Surrogate-model predictions for materials that may not exist.

compound & space group & functional & bulk modulus [GPa] \\
\hline
tetragonal intermetallic SmScSn & I4/mmm & ML-r2SCAN & 66 \\